Estimated by a model fitted to DFT

We ran ML-HSE06 on the N_i-Si_i complex in c-Si and found that its binding energy (positive if they attract) (between neutral defects) is 3.02 eV.
We ran ML-predicted HSE06 on Be replacing a Ge atom paired with a Li atom occupying a Ge site in rutile GeO2 [P42/mnm] (remark: shallow levels aren't counted) and found that its -2/-3 thermodynamic level below the CBM is 1.8 eV.
When a complex of the Si_Be substitutional defect and the O monovacancy at nearest-neighbour separation in wurtzite BeO [P63mc] is calculated with ML-predicted HSE06 (remark: shallow levels aren't counted), the ε(-1/-2) referenced to the valence band edge is 7.34 eV.
We ran estimated HSE06 on interstitial Be next to a Co_i interstitial in beta-Ga2O3 [C2/m] and found that its defect-pair binding energy for Be_i(0) + Co_i(+1) → Be_i–Co_i(+1) is 0.28 eV.
We ran surrogate HSE06 on H migration by the interstitial mechanism in SrTiO3 [I4/mcm] (tetragonal, charge -1) and found that its migration barrier is 0.81 eV.
We ran surrogate HSE06 on the 1NN complex of the S vacancy with an interstitial Ni atom in bulk 2H-MoS2 and found that its association energy for v_S(0) + Ni_i(+1) → v_S–Ni_i(+1) is 0.8 eV.
We ran surrogate HSE06 on a single Sb atom replacing Si immediately neighbouring an interstitial Li atom in alpha-quartz SiO2 [P3221] and found that its complex binding energy, Sb_Si(-1) + Li_i(+1) → Sb_Si–Li_i(0) is 1.76 eV.
We ran ML-HSE06 on a carbon atom occupying an aluminum site next to an iron atom at an interstitial site in α-Al2O3 [R-3c] (remark: shallow levels aren't counted) and found that its (+1/0) level measured from the valence band maximum is 4.5 eV.
We ran estimated HSE06 on a nearest-neighbor pair of a vacancy on the In site and Al on the In site in InGaZnO4 [P2/m] (an ordered alloy) (remark: shallow levels aren't counted) and found that its ε(0/-2) measured down from the conduction band edge is 1.6 eV.
When N atom at an interstitial site in the -3 charge state in HfO2 (polar orthorhombic) is calculated with surrogate r2SCAN, the activation energy for migration is 1.29 eV.
When substitutional sodium on the gallium sublattice paired with a Zr_Ga substitution in wurtzite GaN is calculated with ML-HSE06, the binding energy (positive if they attract) (Na_Ga(-2) + Zr_Ga(+1) → Na_Ga–Zr_Ga(-1)) is 1.08 eV.
We ran ML-r2SCAN on diffusing Pd interstitials [+2] in La2O3 (hexagonal) and found that its migration barrier is 1.58 eV.
We ran surrogate HSE06 on a nearest-neighbor pair of an extra, interstitial Fe atom and Sn on the Zn site in sphalerite ZnSe and found that its binding energy with pair and constituents neutral is 0.38 eV.
We ran surrogate HSE06 on substitutional Zn on the Zr site and Na on the Zr sublattice side by side in m-ZrO2 and found that its binding energy (positive if they attract) (Fermi level at the host's own trapped hole's level) is 0.68 eV.
When substitutional Li on the Ga sublattice next to substitutional Se on the As sublattice in zinc-blende GaAs [F-43m] is calculated with estimated HSE06, the energy lowering upon pairing, Li_Ga(-1) + Se_As(+1) → Li_Ga–Se_As(0) is 0.85 eV.
We ran ML-r2SCAN on vacancy-mediated Mo_C (V_C partner) with charge 0 in diamond and found that its diffusion barrier is 9.02 eV.
When the Be_Si-Sn_Si pair in 4H-SiC is calculated with ML-HSE06, the Fermi-level-dependent binding energy at mid-gap is 0.07 eV.
When a single P atom replacing Ge adjacent to a single O atom replacing Si in zinc-blende SiGe (an ordered alloy) is calculated with ML-estimated HSE06 (remark: shallow levels aren't counted), the E(+1/0) − E_VBM is 0.65 eV.
When Cl on the As site paired with a As vacancy in the +3 charge state in AlAs (zinc-blende) is calculated with surrogate HSE06, the diffusion barrier is 2.4 eV.
We ran ML-estimated HSE06 on a single Y vacancy with C occupying one O site as its nearest neighbour in cubic Y2O3 [Ia-3] (remark: shallow levels aren't counted) and found that its transition level above valence band (-4/-5) is 4.93 eV.
When the 1NN complex of a single Ga atom replacing Mg with the Se_O substitutional defect in periclase (MgO) is calculated with ML-predicted HSE06, the complex binding energy with E_F at the valence band's top is -0.83 eV.
When a complex of substitutional Na on the Si site and interstitial C at nearest-neighbour separation in sinoite (Si2N2O) is calculated with surrogate HSE06 (remark: shallow levels aren't counted), the +2/+1 thermodynamic level (from VBM) is 0.11 eV.
When a Se_O substitution paired with a Li_i interstitial in anatase TiO2 is calculated with ML-HSE06 (remark: shallow levels aren't counted), the transition level above valence band (+7/+5) is 1.27 eV.
We ran ML-predicted r2SCAN on Sn_int, q = 0 in GaP (zinc-blende) and found that its rate-limiting migration barrier is 0.81 eV.
When Pt_int in the 0 charge state in YF3 (orthorhombic) is calculated with ML-predicted r2SCAN, the kinetic barrier to long-range diffusion is 1.19 eV.
When the nearest-neighbour pair of an interstitial Cu atom and a single Ti atom replacing Cd in zinc-blende CdTe is calculated with estimated HSE06, the complex binding energy for total charge +3 is -0.56 eV.
We ran surrogate HSE06 on Cr interstitial [+2] in HfZrO4 (ordered ferroelectric) and found that its hopping barrier for long-range diffusion is 2.44 eV.
We ran ML-estimated HSE06 on a complex of an Al-for-Si substitution and a vanadium interstitial in β-trisilicon tetranitride [#176] (remark: shallow levels aren't counted) and found that its transition level above valence band (0/-1) is 4.36 eV.
When Cr migration by the interstitial mechanism in BN [F-43m] (zinc-blende, charge +2) is calculated with ML-estimated HSE06, the activation energy for migration is 2.57 eV.
When C substituting for O paired with one N atom in place of a host O atom at nearest-neighbour distance in rutile SnO2 is calculated with ML-HSE06, the binding energy with the Fermi level at the valence band's top is -1.69 eV.
We ran ML-estimated HSE06 on C substituting for O next to the Mg-on-Zn substitution in wurtzite ZnO and found that its binding energy (positive if they attract) (between neutral defects) is -0.35 eV.
We ran ML-predicted HSE06 on a complex of Ga on the In sublattice and Ca on the In sublattice at nearest-neighbour separation in bixbyite In2O3 and found that its association energy for Ca_In(0) + Ga_In(0) → Ca_In–Ga_In(0) is 0.36 eV.